{"formula": "YGe on AlN(000-1)", "xc": "ML-r2SCAN with HSE06 band edges", "remark": "this method failed a lab check", "n-SBH [eV]": 2.57}